formula  method  unrelaxed work of separation [J/m²]
MoSe2 monolayer supported on Ni(111)  ML-r2SCAN+rVV10  1.24
monolayer InSe on Ag(100)  ML-r2SCAN+rVV10  0.60